Machine-learning estimates, not calculations

According to surrogate r²SCAN+rVV10, the antifluorite-type Na₂O(111)–Ag(111) interface (remark: this method failed a lab check: a work of adhesion's change between two substrates) has a work of separation of 0.55 J/m^2.

According to surrogate r²SCAN+rVV10, tetragonal Ba₂ZnN₂(101) covered by cubic SrF₂(111) has a work of separation of 0.29 J/m^2.

At the surrogate r²SCAN+rVV10 level, cubic LaMg₃(111) covered by hexagonal Ru(101̄1) shows a work of separation of 3.6 J/m^2.

At the surrogate r²SCAN+rVV10 level, tetragonal Ca₄Bi₂O(001) covered by hexagonal WN(101̄2) (remark: this method failed a lab check: work of separation) shows a work of separation of 1.65 J/m^2.

According to surrogate r²SCAN+rVV10, cubic NbC(100) covered by tetragonal Ni₃P(110) has a work of separation of 2.27 J/m^2.

According to surrogate r²SCAN+rVV10, cubic Li₃Sb(100) covered by cubic Ag(111) (remark: this method failed a lab check: work of separation) has a work of separation of 1.05 J/m^2.

According to surrogate r²SCAN+rVV10, P6222 NbGe2(0001) on P63/mmc BaNiO3(10-10) (remark: this method failed a lab check: work of separation) has a work of separation of 0.85 J/m^2.

At the surrogate r²SCAN+rVV10 level, Fm-3m Rh(100) on Pmmn RuB2(001) shows a work of separation of 4.36 J/m^2.